Estimated by a model fitted to DFT

We ran ML-HSE06 on a single Be atom replacing In adjacent to Al substituting for In in zinc-blende InP and found that its fixed-charge binding energy for Al_In(0) + Be_In(-1) → Al_In–Be_In(-1) is -0.06 eV.
We ran surrogate HSE06 on substitutional Sn on the La sublattice beside Sc in place of one La atom in hexagonal La2O3 and found that its binding energy (positive if they attract) (Sc_La(0) + Sn_La(+1) → Sc_La–Sn_La(+1)) is 0.26 eV.
When a complex of As at an O site and Mn on the Hf site in m-HfO2 is calculated with estimated HSE06, the binding energy (positive if they attract) (As_O(+2) + Mn_Hf(-1) → As_O–Mn_Hf(+1)) is 2.61 eV.
We ran ML-HSE06 on Ti on Si's site next to interstitial Cl in 4H-SiC (P63mc) and found that its complex binding energy, Ti_Si(-1) + Cl_i(+1) → Ti_Si–Cl_i(0) is 1.59 eV.
We ran ML-HSE06 on As on Si's site next to O on Si's site in α-quartz SiO2 and found that its reaction energy gain for As_Si(+1) + O_Si(0) → As_Si–O_Si(+1) is 0.67 eV.
When N on O's site next to interstitial N in zincite (ZnO) is calculated with ML-estimated HSE06, the binding energy (positive if they attract) (N_O(+1) + N_i(+2) → N_O–N_i(+3)) is 2.12 eV.
When interstitial F next to interstitial H in ZnTe (F-43m) is calculated with ML-estimated HSE06, the binding energy (positive if they attract) (between neutral defects) is 2.88 eV.
We ran ML-HSE06 on a vacancy of Ge next to interstitial Be in zinc-blende SiGe (F-43m) (an ordered alloy) and found that its E_B (neutral) is 2.31 eV.
When In on Sn's site next to interstitial Fe in rutile SnO2 (P42/mnm) is calculated with surrogate HSE06, the charge-conserving binding energy for In_Sn(-1) + Fe_i(+2) → In_Sn–Fe_i(+1) is 1.22 eV.
We ran ML-estimated HSE06 on the nearest-neighbour configuration of Ga at an interstitial site and Hf occupying one Ga site in wurtzite GaN and found that its binding energy in the neutral charge state is 0.65 eV.
When one K atom in an interstitial position immediately neighbouring Se substituting for O in corundum (Al2O3) is calculated with ML-estimated HSE06, the binding energy with the Fermi level at the conduction band's bottom is 0.75 eV.
We ran ML-estimated HSE06 on the complex formed by a C interstitial defect and a vanadium interstitial defect in diamond cubic Si (#227) and found that its binding energy E_b (positive means attraction) for neutral defects is 2.29 eV.
We ran ML-predicted HSE06 on a complex of La replacing an Al atom and a Li_i interstitial in wurtzite AlN and found that its neutral binding energy is 0.49 eV.
We ran ML-predicted HSE06 on the Si_S substitutional defect with Cu on the Mo sublattice as its nearest neighbour in molybdenite (MoS2) (P63/mmc) and found that its pair binding energy at total charge -2 is 1.2 eV.
When a complex of Hf substituting for Zr and substitutional Zn on the Zr sublattice in monoclinic ZrO2 is calculated with surrogate HSE06, the binding energy associated with Hf_Zr(0) + Zn_Zr(-1) → Hf_Zr–Zn_Zr(-1) is 0.05 eV.
We ran surrogate HSE06 on the In_B-C_i pair in c-BN and found that its complex binding energy with E_F at the valence band's top is 0.4 eV.